Estimates, from a fitted model

Columns: ML-estimated bulk modulus [GPa]; ML-estimated enthalpy of formation from the elements [eV/atom]; ML-estimated volume per atom [Å³]; ML-estimated shear modulus [GPa]
HfSb (Fm-3m) | 102 -0.73 23.3 54
Cd0.75Co0.25 | 83 0.08 18.30 33.1
CdFeAsF (Cmme) | 73 -1.03 16.43 29.9
La2SrAl2O7 | 160 -3.62 12.10 98
RhSbO3 | 117 -1.21 12.58 54
Zn3VP3O13 | 67 -2.33 12.89 27.6
Eu0.9Gd0.1O0.96 | 109 -3.18 16.92 57
Yb2SrAl2O7 | 171 -3.57 11.19 98
K6Fe2O5 | 38.9 -1.56 19.74 14.2
Mg0.975Fe0.0082Al0.0938Si0.922O2.974 | 156 -3.20 10.20 91
GdNbZnO5 | 134 -2.97 12.71 56
Gd2AlC (P63/mmc) | 69 -0.50 21.6 43.3
Nb0.5Ta0.5N | 340 -1.26 10.68 232
MoBi2 | 79 0.15 24.4 28.8
SiSnO4 | 133 -2.50 11.61 78
ErS4Ta | 62 -1.59 21.7 27.9
Zn1.86Ni0.06Ti1.04O4 | 168 -2.46 10.73 63
PdNiF4 | 100 -1.97 12.34 32.2
CaSm2Al2O7 | 173 -3.65 11.19 109
Nb4Si10N13 | 183 -1.01 11.04 124
Mg1.9Ba0.1Si | 53 -0.25 22.0 46.0
NdAlS3 | 86 -1.88 20.3 41.0
Ta0.4Ti0.6B2 | 269 -0.97 8.68 262
AlCoHo2O6 | 207 -3.20 10.45 105
Y2Ni0.7Fe0.3MnO6 | 183 -2.87 10.97 78
ZnGaCrO4 | 191 -2.25 10.44 82
TbO3 | 114 -2.45 12.19 51
SrGe2Al9 | 68 -0.18 19.38 34.0
Y3Mg2Nb3O14 (R-3m) | 148 -3.36 12.12 74
Fe21Ga6Sb2 | 128 -0.08 13.03 53
Bi0.91Sb1.09Te3 (R-3m) | 38.8 -0.14 32.6 19.4
V2Zr2S9 | 37.8 -1.28 20.3 21.7